Properties predicted by machine learning (not simulated directly).

| compound | space group | case | functional | remark | result |
|---|---|---|---|---|---|
| TaTe4 | P4/ncc | (110) surface | ML-r²SCAN | - | work function φ 4.04 eV |
| monoclinic KBa3Al5SiO12Te | P2, #3 | missing Te atom, under the most favorable growth conditions for the defect | ML-r2SCAN with HSE06 band edges | further charges may be stable | defect formation energy at mid-gap 1.16 eV |
| Ir(111) on a LiTaO3(11−20) substrate | - | - | ML-r2SCAN+rVV10 with HSE06 band edges | - | barrier height ΦBn 1.97 eV |
| monoclinic CuGe4H12C4N6O7 | P21/c, #14 | - | ML-r2SCAN+rVV10 | without LO-TO splitting | highest-frequency Γ mode without LO–TO splitting 3730 cm⁻¹ |
| orthorhombic TiZrC2 | Ibam, #72 | - | ML-r²SCAN | - | predicted bandgap 0.00 eV |
| triclinic Zr(CO3)2 (zirconium(IV) carbonate) | P1, #1 | - | ML-r²SCAN | - | ΔHf -2.16 eV/atom |
| Pb4Nb10TcTeO36 | P-1 | - | ML-r²SCAN | - | compression modulus 91 GPa |
| CuAu(101) on a quartz-structured SiO2(0001) substrate | - | - | ML-r2SCAN+rVV10 with HSE06 band edges | - | barrier height ΦBn 2.75 eV |
| amorphous zirconium silicon boron oxide (Si/(Zr+Si+B) = 0.32, B/(Zr+Si+B) = 0.23) | - | - | ML-r2SCAN+rVV10 | a learned potential made the glass | mass per unit volume 3.67 g/cm^3 |
| amorphous Se-Ge-Te (24 at.% Ge and 18 at.% Te, balance Se) | - | - | ML-HSE | a learned potential made the glass | predicted bandgap without tail states 2.03 eV |
| amorphous Te-Ga-Ge-As (36 at.% Ga, 9 at.% Ge and 9 at.% As, balance Te) | - | - | ML-r2SCAN+rVV10 | a learned potential made the glass | Young's modulus 35.4 GPa |
| cubic ReNi7(111) | Fm-3m, #225 | - | ML-r²SCAN | - | γ_surf 2.18 J/m² |
| Th3SiPON | R3m | (01-11) surface | ML-RPBE | - | OH adsorption energy using the revised PBE functional of Hammer, Hansen and Nørskov -1.61 eV |
| trigonal Sr9Pb3N2(10-10) | P-3m1, #164 | - | ML-r²SCAN | - | γ_surf 0.60 J/m² |
| tetragonal MnPd(001)/hexagonal BaAgSb(0001) contact | - | - | ML-r2SCAN+rVV10 with HSE06 band edges | this method failed a lab check | barrier height ΦBn 0.76 eV |
| Na(110) on a ZnO(10−10) substrate | - | - | ML-r2SCAN+rVV10 | this method failed a lab check | work of separation W_sep 1.04 J/m² |
| amorphous strontium germanium oxide (Ge/(Sr+Ge) = 0.42) | - | - | ML-r²SCAN | a learned potential made the glass | low-frequency dielectric constant 11.3 |
| tetragonal Dy2Zr3Ti3Pb6O21 | I-42d, #122 | - | ML-r²SCAN | - | conduction-band effective mass 2.07 m₀ |
| orthorhombic Cd3Te2Se | Imm2, #44 | - | ML-r²SCAN | - | modulus of rigidity (G) 14.5 GPa |
| amorphous GaSrON (39.9 at.% Ga, 3 at.% Sr, 45.7 at.% O and 11.4 at.% N) | - | - | an ML model of a learned potential | - | density (d) 4.34 g/cm^3 |
| a-SiO2/(Eu,Gd)Ox/a-HfO2 (Eu:Gd = 75:25 in the interlayer) | - | - | ML-r²SCAN | a learned potential made the glass; this method failed a lab check; the HfO2 is largely crystalline | ΔVT -0.423 V |
| Tm0.9Zn0.1O1.45/InP stack | - | - | ML-r2SCAN with hybrid band edges | a learned potential made the glass; this method failed a lab check; 4f levels left out | electron injection barrier 2.19 eV |
| orthorhombic Rb2PtS2(001) grown on orthorhombic BaTiO3(010), fit 2 | - | - | ML-r2SCAN+rVV10 with HSE06 band edges | - | valence band offset of Rb2PtS2 with respect to BaTiO3 2.94 eV |
| Bi3AuO6 | P2/m | (110) surface, from the bulk band edges | ML-r²SCAN | - | ionization potential 5.36 eV |